1. orthorhombic LiBaScSe$_{3}$ in #63: ML-r2SCAN meta-GGA effective mass of electrons 0.6 m₀
2. orthorhombic SrMnO$_{2}$ in #62: ML-r2SCAN+U effective mass of electrons 0.5 m₀
3. cubic Na$_{2}$KAlF$_{6}$ in #225: ML-r2SCAN meta-GGA effective mass of electrons 0.6 m₀
4. triclinic Cs$_{3}$SnPSe$_{7}$ in #2: ML-r2SCAN+rVV10 effective mass of electrons 1.9 m₀
5. orthorhombic La$_{3}$AgO$_{5}$ in #61: ML-r2SCAN meta-GGA effective mass of electrons 1.2 m₀
6. monoclinic zirconium oxynitrate in #11: ML-r2SCAN+rVV10 effective mass of electrons 4 m₀
7. orthorhombic AgScCdS$_{3}$ in #63: ML-r2SCAN meta-GGA effective mass of electrons 1.0 m₀
8. trigonal KCaBiCl$_{6}$ in #149: ML-r2SCAN+rVV10 effective mass of electrons 1.7 m₀